# A fitted model's guesses for real and hypothetical materials

Calculations on calcium vacancy hopping in cubic calcium oxide (CaO) in No. 225 (ion charge: 2, path: the easiest) with ML-r2SCAN on a learned potential's paths yield a migration barrier of 2.1 eV.
Calculations on Pt migration by the vacancy mechanism in ThPtSi in I41md (path: the easiest) with ML-r2SCAN on a learned potential's paths yield a migration barrier of 2.0 eV.
Calculations on Sn migration by the interstitial mechanism in Y3Rh8Sn in R3m (path: the easiest) with ML-r2SCAN on a learned potential's paths yield a migration barrier of 0.7 eV.
Calculations on silver vacancy hopping in orthorhombic Ga$_{5}$Ag in No. 65 (path: the easiest) with ML-r2SCAN on a learned potential's paths yield a migration barrier of 0.5 eV.
With ML-r2SCAN on a learned potential's paths, we obtain for C migration by the vacancy mechanism in C in Pm-3n (path: the easiest) a migration barrier of 2.1 eV.
With ML-r2SCAN on a learned potential's paths, we obtain for Ca migration by the interstitial mechanism in CaCuIn3 in Pmma (path: the easiest) a migration barrier of 0.6 eV.
With ML-HSE06 on a learned potential's paths, we obtain for yttrium vacancy hopping in trigonal Y$_{2}$TeO$_{6}$ in No. 150 (ion charge: 3, path: the easiest) a migration barrier of 2.3 eV.
With ML-r2SCAN+rVV10 on a learned potential's paths, we obtain for fluorine vacancy hopping in tetragonal PtK$_{2}$F$_{4}$ in No. 123 (ion charge: -1, path: the easiest) a migration barrier of 0.5 eV.
With ML-r2SCAN on a learned potential's paths, we obtain for gold vacancy hopping in cubic Au$_{7}$Ni in No. 225 (path: the easiest) a migration barrier of 0.5 eV.
Calculations on iron vacancy hopping in inverse Heusler CoFe$_{2}$Ge (path: the easiest) with ML-r2SCAN on a learned potential's paths yield a migration barrier of 0.9 eV.
Calculations on silver vacancy hopping in monoclinic AgWP$_{2}$O$_{8}$ in No. 12 (ion charge: 2, path: the easiest) with ML-HSE06 on a learned potential's paths yield a migration barrier of 0.8 eV.
Calculations on silicon vacancy hopping in triclinic SnTi$_{8}$Si$_{7}$ in No. 2 (path: the easiest) with ML-r2SCAN on a learned potential's paths yield a migration barrier of 0.9 eV.